Machine-learning estimates, not calculations

## ferroelectric orthorhombic HfO₂, pair made of La on the Hf site and a missing Hf atom (LaHf–VHf)
ML-estimated HSE06 hybrid DFT results
pair binding energy (Fermi level at the host's own trapped hole's level, positive = bound): 0.91 eV